Predictions of a model fitted to DFT for materials that may not exist (not simulated directly):

When a-Al0.51Si0.31Sr0.18OxNy (N/(N+O) = 0.08) is calculated with ML-HSE06 (remark: a learned potential made the glass), the estimated E_gap (incl. tail states) is 4.64 eV.